{"compound": "Au4Ba2K", "space_group": "I-42d", "method": "ML-DFT (r2SCAN)", "E_f [eV atom⁻¹]": -0.6}
{"compound": "Ga3RuLa", "space_group": "Pm-3m", "system": "(100) face", "method": "ML-DFT (r2SCAN)", "surface energy per unit area [J/m2]": 1.2}
{"compound": "Ga2Pb2La5", "space_group": "Cmce", "system": "(201) face", "method": "ML-DFT (r2SCAN)", "work function Φ [eV]": 3.2}
{"compound": "Fm-3m PbSe(110) on Fm-3m BaS(100)", "method": "ML-r2SCAN+rVV10 with HSE06 band edges", "hole barrier from PbSe into BaS [eV]": 1.4}
{"compound": "Ni2W", "space_group": "Pnma", "system": "(100) face", "method": "ML-DFT (r2SCAN)", "work function Φ [eV]": 5.0}
{"compound": "RhMg11Sr", "space_group": "C2/m", "method": "ML-DFT (r2SCAN)", "E_f [eV atom⁻¹]": -0.1}
{"compound": "Sn4NbP5", "space_group": "P-3m1", "system": "(0001) face", "method": "ML-DFT (r2SCAN)", "surface energy per unit area [J/m2]": 0.1}
{"compound": "Hf2Be2AlInN6", "space_group": "Pmmn", "system": "(010) surface", "method": "ML-r2SCAN+rVV10", "VBM depth below vacuum [eV]": 4.8}